# Values estimated by a neural network (not calculations)

## Ia-3 La2O3(110) on R-3m MgB9N(0001)
ML-r²SCAN+rVV10 with HSE06 band edges results
valence-band offset (La2O3 minus MgB9N): -2.20 eV

## tetragonal Si3Ge(112) [diamond structure (110)]/cubic OsSi(110) interface
ML-r²SCAN+rVV10 with HSE06 band edges results
valence-band offset (Si3Ge minus OsSi): -0.38 eV

## tetragonal Pb2ZrTiO6(110) [perovskite (100)]/trigonal Si3N4(10-10) interface
ML-r²SCAN+rVV10 with HSE06 band edges results
valence-band offset (Pb2ZrTiO6 minus Si3N4): -0.75 eV

## F-43m BeTe(110) on Fm-3m Xe(111)
ML-r²SCAN+rVV10 with HSE06 band edges results
valence-band offset (BeTe minus Xe): 2.57 eV

## pyrochlore La2Zr2O7(110)/orthorhombic BaCeO3(010) interface
ML-r²SCAN+rVV10 with HSE06 band edges results
valence-band offset (La2Zr2O7 minus BaCeO3): -0.61 eV

## scheelite-type SrZnF4(101)/hexagonal Li3P(0001) interface
ML-r²SCAN+rVV10 with HSE06 band edges results
valence-band offset (SrZnF4 minus Li3P): -5.41 eV

## zinc-blende BeTe(111)A/hexagonal Sr3GaN3(0001) interface
ML-r²SCAN+rVV10 with HSE06 band edges results
valence-band offset (BeTe minus Sr3GaN3): 1.03 eV

## cubic ZnSe(110)/B1 KI(110) interface
ML-r²SCAN+rVV10 with HSE06 band edges results
valence-band offset (ZnSe minus KI): 0.93 eV

## trigonal CaMg2Sb2(0001)/cubic InP(100) interface
ML-r²SCAN+rVV10 with HSE06 band edges results
valence-band offset (CaMg2Sb2 minus InP): 0.49 eV

## InSe(0001) [P-6m2]/half-Heusler YPtSb(110) interface
ML-r²SCAN+rVV10 with HSE06 band edges results
valence-band offset (InSe minus YPtSb): -1.31 eV

## triclinic Ca2V2O7(101)/scheelite-type CaZnF4(112) interface
ML-r²SCAN+rVV10 with HSE06 band edges results
valence-band offset (Ca2V2O7 minus CaZnF4): 1.93 eV

## monoclinic Lu2SiO5(11-1)/kesterite Cu2ZnSnS4(001) interface
ML-r²SCAN+rVV10 with HSE06 band edges results
valence-band offset (Lu2SiO5 minus Cu2ZnSnS4): -2.86 eV

## Fm-3m AgCl(100) on Fm-3m CaF2(110), fit 2
ML-r²SCAN+rVV10 with HSE06 band edges results
valence-band offset (AgCl minus CaF2): 3.65 eV

## Cmc21 K2Se3(100) on Pn-3m Cu2O(110)
ML-r²SCAN+rVV10 with HSE06 band edges results
valence-band offset (K2Se3 minus Cu2O): -0.29 eV

## tetragonal Na2HgO2(001)/tetragonal BaTiO3(110) interface, coincidence cell 2
ML-r²SCAN+rVV10 with HSE06 band edges results
valence-band offset (Na2HgO2 minus BaTiO3): 1.25 eV

## tetragonal K2HgO2(110)/monoclinic Zn2V2O7(110) interface
ML-r²SCAN+rVV10 with HSE06 band edges results
valence-band offset (K2HgO2 minus Zn2V2O7): 0.92 eV

## trigonal CaO2H2(0001)/rhombohedral RbTmO2(10-14) interface
ML-r²SCAN+rVV10 with HSE06 band edges results
remark: 4f levels left out
valence-band offset (CaO2H2 minus RbTmO2): -1.57 eV

## orthorhombic FeSe2(010)/rhombohedral MgAl2Se4(0001) interface
ML-r²SCAN+rVV10 with HSE06 band edges results
valence-band offset (FeSe2 minus MgAl2Se4): -0.04 eV

## β-PbF2(110)/tetragonal Ca4As2O(001) interface
ML-r²SCAN+rVV10 with HSE06 band edges results
valence-band offset (PbF2 minus Ca4As2O): -3.52 eV

## P6222 CrSi2(10-10) on Fddd Ag2SO4(011)
ML-r²SCAN+rVV10 with HSE06 band edges results
valence-band offset (CrSi2 minus Ag2SO4): 2.12 eV

## P-3m1 MgBr2(0001) on F-43m BAs(110)
ML-r²SCAN+rVV10 with HSE06 band edges results
valence-band offset (MgBr2 minus BAs): -2.57 eV

## cubic CaF2(111)/rhombohedral Al2O3(0001) interface
ML-r²SCAN+rVV10 with HSE06 band edges results
valence-band offset (CaF2 minus Al2O3): -2.30 eV

## P63/mmc MoTe2(0001) on R-3m KErTe2(10-14)
ML-r²SCAN+rVV10 with HSE06 band edges results
remark: 4f levels left out
valence-band offset (MoTe2 minus KErTe2): -0.44 eV

## hexagonal ZnO(11-20)/α-SeO2(100) interface
ML-r²SCAN+rVV10 with HSE06 band edges results
valence-band offset (ZnO minus SeO2): 2.43 eV

## Fm-3m CdO(100) on Pm-3m KZnF3(110), fit 2
ML-r²SCAN+rVV10 with HSE06 band edges results
valence-band offset (CdO minus KZnF3): 2.26 eV

## α-ZnAl2S4(110)/trigonal SiO2(10-11) interface, coincidence cell 2
ML-r²SCAN+rVV10 with HSE06 band edges results
valence-band offset (ZnAl2S4 minus SiO2): 2.47 eV

## wurtzite-stannite Cu2ZnSiS4(110)/tetragonal BaZrN2(001) interface
ML-r²SCAN+rVV10 with HSE06 band edges results
valence-band offset (Cu2ZnSiS4 minus BaZrN2): -1.27 eV

## hexagonal AlN(10-10)/α-Ge3N4(10-10) interface
ML-r²SCAN+rVV10 with HSE06 band edges results
valence-band offset (AlN minus Ge3N4): -0.48 eV

## orthorhombic ScAlN2(100) [wurtzite (11-20)]/tetragonal Bi2O2Se(103) interface
ML-r²SCAN+rVV10 with HSE06 band edges results
valence-band offset (ScAlN2 minus Bi2O2Se): -0.30 eV

## rhombohedral RbNdS2(10-11)/rhombohedral Bi2Te2Se(0001) interface
ML-r²SCAN+rVV10 with HSE06 band edges results
remark: 4f levels left out
valence-band offset (RbNdS2 minus Bi2Te2Se): -0.32 eV

## pyrochlore Lu2Sn2O7(110)/orthorhombic Sr2Nb2O7(010) interface
ML-r²SCAN+rVV10 with HSE06 band edges results
valence-band offset (Lu2Sn2O7 minus Sr2Nb2O7): 0.33 eV

## hexagonal MgTe(10-10)/rhombohedral NaInS2(10-14) interface
ML-r²SCAN+rVV10 with HSE06 band edges results
valence-band offset (MgTe minus NaInS2): 1.09 eV